Machine-learning estimates, not calculations

We ran ML-predicted r2SCAN+rVV10 on tetragonal barium tritelluride (100) covered by trigonal Ni₂In₃ (101̄0) (remark: this method failed a lab check: work of separation) and found that its work per unit area to separate the interface into two free surfaces is 1.43 J m⁻².
When tetragonal Rb₂HgO₂ (101) covered by rhombohedral barium hexafluorotitanate (112̄0) is calculated with ML-predicted r2SCAN+rVV10, the work per unit area to separate the interface into two free surfaces is 0.18 J m⁻².
We ran ML-predicted r2SCAN+rVV10 on Pm-3m MgAg(100) on F-43m BeSe(100) (remark: this method failed a lab check: work of separation) and found that its work per unit area to separate the interface into two free surfaces is 1.07 J m⁻².
When hexagonal SrCuAs (101̄0) covered by tetragonal Cs₂HgO₂ (001) is calculated with ML-predicted r2SCAN+rVV10, the work per unit area to separate the interface into two free surfaces is 0.61 J m⁻².
When CuPd (110) deposited on aluminum fluoride (011̄2) is calculated with ML-predicted r2SCAN+rVV10 (remark: this method failed a lab check: a work of adhesion's change between two substrates), the reversible work per unit area to separate the interface into two free surfaces is 0.36 J m⁻².
We ran ML-predicted r2SCAN+rVV10 on fcc copper (100) covered by tetragonal Nb₂₁S₈ (110) and found that its work per unit area to separate the interface into two free surfaces is 3.44 J m⁻².
We ran ML-predicted r2SCAN+rVV10 on trigonal boron oxide (011̄1) covered by tetragonal trinickel phosphide (100) (remark: this method failed a lab check: work of separation) and found that its work per unit area to separate the interface into two free surfaces is 0.57 J m⁻².
We ran ML-predicted r2SCAN+rVV10 on inverse perovskite potassium auride oxide (100) covered by cubic silicon (100) and found that its work per unit area to separate the interface into two free surfaces is 1.3 J m⁻².
When trigonal CaCd₂P₂ (101̄1) covered by tetragonal tin (110) is calculated with ML-predicted r2SCAN+rVV10 (remark: this method failed a lab check: work of separation), the work per unit area to separate the interface into two free surfaces is 0.67 J m⁻².
When Pm-3m TbZn(111) on P4/nmm ZrSiS(001) is calculated with ML-predicted r2SCAN+rVV10, the work per unit area to separate the interface into two free surfaces is 1.87 J m⁻².
When lithium (110) deposited on TiSi-terminated pentatitanium trisilicide (101̄1) is calculated with ML-predicted r2SCAN+rVV10 (remark: this method has passed no lab check, and failed one on pairs that react), the reversible work per unit area to separate the interface into two free surfaces is 1.94 J m⁻².
When cubic lead sulfide (110) covered by hexagonal LiPd (101̄0) is calculated with ML-predicted r2SCAN+rVV10 (remark: this method failed a lab check: work of separation), the work per unit area to separate the interface into two free surfaces is 1.7 J m⁻².
We ran ML-predicted r2SCAN+rVV10 on tetragonal zinc tin arsenide (110) covered by tetragonal copper indium diselenide (110) and found that its work per unit area to separate the interface into two free surfaces is 1.28 J m⁻².
When hexagonal AuSn (101̄0) covered by tetragonal titanium diantimonide (101) is calculated with ML-predicted r2SCAN+rVV10, the work per unit area to separate the interface into two free surfaces is 1.12 J m⁻².
When Fd-3m HfMo2(111) on I4/mcm Hf2Ge(112) is calculated with ML-predicted r2SCAN+rVV10, the work per unit area to separate the interface into two free surfaces is 5.43 J m⁻².
We ran ML-predicted r2SCAN+rVV10 on orthorhombic barium bromide (001) covered by tetragonal tin (110) (remark: this method failed a lab check: work of separation) and found that its work per unit area to separate the interface into two free surfaces is 0.39 J m⁻².
When monoclinic gallium(III) selenide (010) covered by WC-type zirconium monotelluride (101̄0) is calculated with ML-predicted r2SCAN+rVV10 (remark: this method failed a lab check: work of separation), the work per unit area to separate the interface into two free surfaces is 0.32 J m⁻².
When pyrite-type palladium diarsenide (111) covered by hexagonal molybdenum monocarbide (101̄0) is calculated with ML-predicted r2SCAN+rVV10, the work per unit area to separate the interface into two free surfaces is 2.5 J m⁻².
We ran ML-predicted r2SCAN+rVV10 on tetragonal thorium oxysulfide (001) covered by defect chalcopyrite zinc aluminum selenide (100) and found that its work per unit area to separate the interface into two free surfaces is 0.34 J m⁻².
When cubic lithium chloride (100) covered by cubic calcium selenide (100) is calculated with ML-predicted r2SCAN+rVV10, the work per unit area to separate the interface into two free surfaces is 0.28 J m⁻².
We ran ML-predicted r2SCAN+rVV10 on orthorhombic CaTi₂O₄ (001) covered by face-centered cubic lead (100) and found that its work per unit area to separate the interface into two free surfaces is 1.08 J m⁻².
When cubic barium oxide (100) covered by body-centered cubic vanadium (100) is calculated with ML-predicted r2SCAN+rVV10 (remark: this method failed a lab check: work of separation), the work per unit area to separate the interface into two free surfaces is 1.11 J m⁻².
When Fd-3m LiZn(110) on I4/mmm Gd2BiO2(103) is calculated with ML-predicted r2SCAN+rVV10, the work per unit area to separate the interface into two free surfaces is 1.16 J m⁻².
When Al₃Sc (111) deposited on rhenium trioxide (110) is calculated with ML-predicted r2SCAN+rVV10 (remark: this method has passed no lab check, and failed one on pairs that react), the reversible work per unit area to separate the interface into two free surfaces is 2.01 J m⁻².